Surrogate-model predictions (not calculations).

Task: estimate the ML-r2SCAN meta-GGA result for a neutral Mo vacancy in Zr4MoIn3 (space group P4/mmm) (Mo-rich).
Answer: defect formation energy 1.5 eV